Estimates from a network trained on simulations for known or invented materials:

formula	space group	system	theory	site-exchange energy for two neighboring atoms [eV]
Ir5Ni3	I4/mcm, #140	Ir–Ni exchange defect, charge: 0	ML-r2SCAN meta-GGA	0.01
AgOsO3	F-43m, #216	Ag–Os exchange defect, charge: 0	ML-r2SCAN meta-GGA	3.92